compound & theory & remark & metal gate effective work function [eV] \\
\hline
amorphous hafnium oxide–crystalline W$_{3}$Ir interface, interfacial oxygen 4.5 nm⁻² & ML-r2SCAN & a learned potential made the glass; this method failed a lab check & 4.54 \\
amorphous alumina–Ag$_{3}$Sn interface, interfacial oxygen 7 nm⁻² & ML-r2SCAN & a learned potential made the glass; this method failed a lab check & 5.65 \\